Estimates, from a fitted model

This thesis concerns Cs2Ca2Te3O12, which has an ML-estimated refractive index of 1.82.